formula; theory; remark; work of separation [J/m²]
B-ended aluminium diboride-type VB2 (0001)/Au (111) interface; ML-r2SCAN+rVV10; this method failed a lab check; 2.31
SiC (11−20) (4H type)/TiAl (101) interface; ML-r2SCAN+rVV10; this method failed a lab check; 3.33
niobium monoxide-type NbO (110)/NiAl (110) interface; ML-r2SCAN+rVV10; this method failed a lab check; 2.73
tungsten carbide-type MoC (10−10)/Nb (110) interface; ML-r2SCAN+rVV10; this method failed a lab check; 5.82
Ag(001) on LiCl(110) (rock salt structure); ML-r2SCAN+rVV10; this method failed a lab check; 0.46
matlockite-type BiOCl (001)/Mo (110) interface; ML-r2SCAN+rVV10; this method failed a lab check; 0.78
HfO2 (111) (baddeleyite type)/Ga (010) interface; ML-r2SCAN+rVV10; this method failed a lab check; 0.78
Ta-ended ε-Fe2N-type Ta2N (10−11)/TiAl (101) interface; ML-r2SCAN+rVV10; this method failed a lab check; 4.07
BN (0001) (layered boron nitride type)/Ag (001) interface; ML-r2SCAN+rVV10; this method failed a lab check; 0.43
Hf-ended aluminium diboride-type HfB2 (0001)/Co (0001) interface; ML-r2SCAN+rVV10; this method failed a lab check; 5.00
CuZn(110) on WO3(−101) (monoclinic tungsten trioxide structure); ML-r2SCAN+rVV10; this method failed a lab check; 0.63
olivine-type BeAl2O4 (100)/TiN (001) interface; ML-r2SCAN+rVV10; this method failed a lab check; 1.34